Compound & Space group & Functional & Result \\
\hline
Fe₄ZnSe₇ & Pmn2₁ & ML-r2SCAN shifted to the HSE06 gap & refractive index at 589 nm 3.9 \\
AuRu₅ & P-62m & ML-r²SCAN & unscreened plasma energy of free electrons 5.5 eV \\
AlPd₄Ca & Cmcm & ML-r²SCAN & permittivity at 633 nm (ε2) 17 \\
BiLaNa₂S₄ & P2/m & ML-r2SCAN shifted to the HSE06 gap+SOC & predicted onset above band gap 0.31 eV \\
InZr₄Sb₄ & Fmmm & ML-r²SCAN & reflectance (650 nm) 51 % \\
InF₃(01-12) [R-3c] grown on Y₃Al₅O₁₂(100) [Ia-3d] & - & ML-r2SCAN+rVV10 & interface dipole 1.3 eV \\
FCrS4 & P2/m & ML-r²SCAN & log moment slope with log volume 0.1 \\
Sn₅OSe₄ (110) & I4 & ML-r2SCAN+rVV10 & tensile surface stress averaged over directions 0.1 N/m \\
SnNi₃Se₂S₂ & C2 & ML-r2SCAN+rVV10 & predicted band gap with spin-orbit coupling 0.0 eV \\
KF(100) [Fm-3m] grown on CsCuO(100) [Cmcm] & - & ML-r2SCAN+rVV10 & shortest distance across 2.6 Å \\
AlPtLa₂ & R-3m & ML-r2SCAN+rVV10 & lowest plasma frequency 3.0 eV \\
Sc4GeCAs & I4mm & ML-r²SCAN & states at Fermi level 0.7 per eV per atom \\